# Estimates from a network trained on simulations (not calculations)

ML-r2SCAN predicts that Li4ZnSi (P-3m1) has an electron-phonon resistivity at 300 K of 22.8 μΩ-cm.